Task: estimate the ML-r2SCAN+rVV10 with HSE06 band edges result for the CdO(100)/RhF$_{3}$(10$\bar{1}$4) heterojunction.
Answer: valence-band edge of CdO above that of RhF$_{3}$ 0.12 eV